Surrogate-model predictions

We ran estimated r2SCAN+rVV10 on Pd(001) in contact with Ti5Si3(10−10) (remark: this method has passed no lab check, and failed one on pairs that react) and found that its work of separation W_sep is 4.78 J m⁻².